crystal & space group & method & interband ε2 (2 eV) \\
\hline
LaY2Sn2 & Cmcm & ML-r²SCAN & 17.6 \\